Estimates, from a fitted model

Columns: ML-estimated enthalpy of formation ΔH_f [eV per atom]; ML-estimated modulus of rigidity [GPa]; ML-estimated highest phonon frequency [cm^-1]; ML-estimated thermal conductivity [W/(m K)]; ML-estimated bulk modulus [GPa]
SrV2 is 0.19, 19.3, 280, 7.6, 53
Gd4Ge3O12 is -3.02, 49.2, 820, 2.88, 119
CaCd2 is -0.32, 22.3, 170, 34.2, 41.1
GdMoClO4 is -2.65, 26.4, 870, 2.66, 62
MgNd2O4 is -3.53, 80, 610, 3.12, 138
Na(GeTe)2 is -0.35, 12.2, 230, 1.04, 25.0
MnNb2 is -0.06, 63, 300, 21.2, 199
K3Ag(MoO4)2 is -1.95, 13.3, 930, 1.17, 35.4